To the reader: each result here is what a machine-learned model estimates the named functional would give, not a calculation or measurement. Some random noise has been added.

What does ML-HSE06 give for the binding energy (positive if they attract) (between neutral defects) of Se on N's site next to interstitial Na in beta-Si3N4 (P63/m)? 0.4 eV.
Property: complex binding energy for neutral defects (isolated defects minus complex); system: a gold atom occupying a tungsten lattice site complexed with a hydrogen atom occupying a selenium lattice site in 2H-WSe₂ (P6₃/mmc); ML-HSE06 value: 1.9 eV.
The ML-HSE06 result for the binding energy (energy released when two neutral defects form a neutral pair) of a single Mo vacancy directly beside tungsten substituting for Mo in 1L-MoSe₂ is 0.81 eV.
For a system consisting of the (Au_i–Te_O) defect complex in alpha-quartz silicon(IV) oxide, the ML-HSE06 complex binding energy for neutral defects (positive = bound) is 0.2 eV.
The binding energy of the complex for neutral pair from neutral constituents (energy cost of separating the pair) obtained with ML-HSE06 for S replacing O paired with a B interstitial in rutile GeO2 is about 0.0 eV.
For a system consisting of Pt_B-Ruᵢ in h-BN (P6₃/mmc), the ML-HSE06 E_b for neutral pair from neutral constituents (energy cost of separating the pair) is 3.23 eV.
Note that the ML-HSE06 complex binding energy for neutral defects (positive if bound) for a vacancy of O next to interstitial B in rhombohedral LaAlO3 (R-3c) is 2.2 eV.
